Machine-learning estimates, not calculations

Crystal, System, Theory, Remark, Result
monoclinic HfO2, N_{i}-Mn_{i} complex, surrogate DFT-HSE06, shallow levels aren't counted, (2−/−) level relative to the valence band maximum 3.66 eV
β-SiC, Cr_{i}-C_{Si} complex, ML-DFT-HSE06, -, "binding energy ((C_{Si}–Cr_{i})^{0} formed from C_{Si}^{0} + Cr_{i}^{0}, > 0 is attractive) 1.75 eV"
alpha-Al2O3, Ge_{Al}-Be_{Al} complex, estimated DFT-HSE06, shallow levels aren't counted, (0/+) level relative to the valence band maximum 0.7 eV